Neural-network predictions for known or invented materials (not calculations)

ML-r2SCAN+rVV10 run on Ta-terminated Ta2N(0001)/Ir(001) interface (remark: this method failed a lab check) finished: work of separation W_sep = 6.6 J/m2
ML-r2SCAN+rVV10 run on B-terminated Mo2B(001)/Sr(111) interface (remark: this method failed a lab check) finished: work of separation W_sep = 2.1 J/m2